ML-r2SCAN with HSE06 band edges predicts that Ba on the Sc site in barium scandium protactinium oxide Ba2ScPaO6 in Fm-3m (Δμ at the growth limit of lowest defect ΔH_f) (remark: further charges may be stable) has a defect formation energy with E_F halfway between the VBM and CBM of 2.48 eV.
ML-r2SCAN with HSE06 band edges predicts that Gd on Pt's site in Ba4PtTi2O10 in Cmce (in the growth that favours it most) (remark: further charges may be stable) has a defect formation energy with E_F halfway between the VBM and CBM of 1.13 eV.
ML-r2SCAN+rVV10 with HSE06 band edges gives Zn-site Hf in calcium zinc antimonide CaZn2Sb2 in P-3m1 (Δμ at the growth limit of lowest defect ΔH_f) (remark: further charges may be stable) a defect formation energy with E_F halfway between the VBM and CBM of 1.91 eV.
an ML model of the study of a defect (r2SCAN+rVV10, against HSE06's band edges) gives a Li interstitial defect in HfTi2S4O2 in P-3m1 (remark: further charges may be stable) an E_form (mid-gap Fermi level, growth conditions favoring the defect) of -0.28 eV.
ML-r2SCAN with HSE06 band edges gives the O vacancy in Hf3SiO8 in I-42m (Δμ at the growth limit of lowest defect ΔH_f) (remark: further charges may be stable) a defect formation energy with E_F halfway between the VBM and CBM of -0.21 eV.
an ML model of the study of a defect (r2SCAN, against HSE06's band edges) predicts that Sr-site Cu in SrAg2SiSe4 in Ama2 (remark: further charges may be stable) has an E_form (mid-gap Fermi level, growth conditions favoring the defect) of 0.26 eV.
ML-r2SCAN+rVV10 with HSE06 band edges gives As-site Ti in Sr3Si2As4 in C2/c (Δμ at the growth limit of lowest defect ΔH_f) (remark: further charges may be stable) a defect formation energy with E_F halfway between the VBM and CBM of 2.85 eV.
ML-r2SCAN+rVV10 with HSE06 band edges predicts that As-site Ge in Ba3Si2As4 in C2/c (Δμ at the growth limit of lowest defect ΔH_f) (remark: further charges may be stable) has a defect formation energy with E_F halfway between the VBM and CBM of 1.19 eV.
ML-r2SCAN with HSE06 band edges gives the O vacancy in barium yttrium copper oxide Ba6YCu3O11 in Cm (Δμ at the growth limit of lowest defect ΔH_f) (remark: further charges may be stable) a defect formation energy with E_F halfway between the VBM and CBM of 0.61 eV.
ML-r2SCAN with HSE06 band edges gives Y-site Mg in yttrium fluoride YF3 in P6_3/m (Δμ at the growth limit of lowest defect ΔH_f) (remark: further charges may be stable) a defect formation energy with E_F halfway between the VBM and CBM of -0.64 eV.
an ML model of the study of a defect (r2SCAN, against HSE06's band edges, with one trapped carrier's self-interaction removed) gives interstitial H in NaSbO3 in R-3 (remark: further charges may be stable) an E_form (mid-gap Fermi level, growth conditions favoring the defect) of -0.13 eV.
ML-r2SCAN with HSE06 band edges predicts that the Sr vacancy in strontium molybdenum oxide Sr3MoO6 in P2_1/c (Δμ at the growth limit of lowest defect ΔH_f) (remark: further charges may be stable) has a defect formation energy with E_F halfway between the VBM and CBM of 2.03 eV.
ML-r2SCAN with HSE06 band edges predicts that a Te interstitial in Mg2GeTe4 in Pnma (Δμ at the growth limit of lowest defect ΔH_f) (remark: further charges may be stable) has a defect formation energy with E_F halfway between the VBM and CBM of 1.70 eV.
ML-r2SCAN+rVV10 with HSE06 band edges gives La-site Zr in lanthanum telluride La2Te3 in R32 (Δμ at the growth limit of lowest defect ΔH_f) (remark: further charges may be stable) a defect formation energy with E_F halfway between the VBM and CBM of 0.75 eV.
ML-r2SCAN with HSE06 band edges predicts that Sb on Si's site in Cu2ZnSiSe2S2 in C2 (in the growth that favours it most) (remark: further charges may be stable) has a defect formation energy with E_F halfway between the VBM and CBM of 1.62 eV.
an ML model of the study of a defect (r2SCAN, against HSE06's band edges) gives Al-site Pd in ordered In0.25Al0.75P in P-43m (remark: further charges may be stable) an E_form (mid-gap Fermi level, growth conditions favoring the defect) of 2.31 eV.
ML-r2SCAN with HSE06 band edges gives Zn-site Ni in strontium zinc oxide Sr2ZnO3 in Pnma (Δμ at the growth limit of lowest defect ΔH_f) (remark: further charges may be stable) a defect formation energy with E_F halfway between the VBM and CBM of 0.27 eV.
ML-r2SCAN+rVV10 with HSE06 band edges predicts that Ta on W's site in GeW18S35 in P3m1 (in the growth that favours it most) (remark: further charges may be stable) has a defect formation energy with E_F halfway between the VBM and CBM of -0.29 eV.
ML-r2SCAN with HSE06 band edges gives O-site Cl in Sr3Ga3SbSi2O14 in P321 (Δμ at the growth limit of lowest defect ΔH_f) (remark: further charges may be stable) a defect formation energy with E_F halfway between the VBM and CBM of 1.45 eV.
ML-r2SCAN+rVV10 with HSE06 band edges gives Cd-site Li in ordered CdTe0.75Se0.25 in P-43m (Δμ at the growth limit of lowest defect ΔH_f) (remark: further charges may be stable) a defect formation energy with E_F halfway between the VBM and CBM of 0.36 eV.
ML-r2SCAN with HSE06 band edges predicts that Ge on the Mg site in Sn2MgGeS4 in I-4 (Δμ at the growth limit of lowest defect ΔH_f) (remark: further charges may be stable) has a defect formation energy with E_F halfway between the VBM and CBM of 0.31 eV.
ML-r2SCAN with HSE06 band edges gives Al on Hf's site in HfNb2O5 in P-1 (in the growth that favours it most) (remark: further charges may be stable) a defect formation energy with E_F halfway between the VBM and CBM of 1.26 eV.
ML-r2SCAN with HSE06 band edges predicts that Cd-site In in lanthanum cadmium gallium sulfide La3CdGaS7 in P6_3 (Δμ at the growth limit of lowest defect ΔH_f) (remark: further charges may be stable) has a defect formation energy with E_F halfway between the VBM and CBM of 0.04 eV.
an ML model of the study of a defect (r2SCAN, against HSE06's band edges, with one trapped carrier's self-interaction removed) predicts that K on Ra's site in Ra2SiS4 in Pnma (remark: further charges may be stable) has an E_form (mid-gap Fermi level, growth conditions favoring the defect) of -0.74 eV.
ML-r2SCAN with HSE06 band edges gives a W interstitial defect in ordered Mg0.2Zn0.8S in P3m1 (Δμ at the growth limit of lowest defect ΔH_f) (remark: further charges may be stable) a defect formation energy with E_F halfway between the VBM and CBM of 4.36 eV.
ML-r2SCAN+rVV10 with HSE06 band edges gives the Sr vacancy in strontium yttrium selenide Sr2Y2Se5 in P2_1/c (Δμ at the growth limit of lowest defect ΔH_f) (remark: further charges may be stable) a defect formation energy with E_F halfway between the VBM and CBM of 0.69 eV.
ML-r2SCAN with HSE06 band edges predicts that interstitial Cu in Cu(NH3)2CO3 in P21/c (in the growth that favours it most) (remark: further charges may be stable) has a defect formation energy with E_F halfway between the VBM and CBM of 1.86 eV.
ML-r2SCAN with HSE06 band edges predicts that Br on S's site in Mg2SeS in P3m1 (in the growth that favours it most) (remark: further charges may be stable) has a defect formation energy with E_F halfway between the VBM and CBM of -0.41 eV.
an ML model of the study of a defect (r2SCAN+rVV10, against HSE06's band edges) gives a B interstitial defect in titanium sulfide TiS2 in R-3m (remark: further charges may be stable) an E_form (mid-gap Fermi level, growth conditions favoring the defect) of 0.89 eV.
ML-r2SCAN with HSE06 band edges predicts that Ni-site N in cesium nickel sulfide CsNi2S3 in P-3m1 (Δμ at the growth limit of lowest defect ΔH_f) (remark: further charges may be stable) has a defect formation energy with E_F halfway between the VBM and CBM of 2.35 eV.
ML-r2SCAN with HSE06 band edges predicts that the Ga vacancy in Lu3Ga5O12 garnet (Δμ at the growth limit of lowest defect ΔH_f) (remark: further charges may be stable) has a defect formation energy with E_F halfway between the VBM and CBM of 3.61 eV.
an ML model of the study of a defect (r2SCAN, against HSE06's band edges) gives a Cl interstitial defect in calcium oxide CaO in P6_3mc (remark: further charges may be stable) an E_form (mid-gap Fermi level, growth conditions favoring the defect) of 2.76 eV.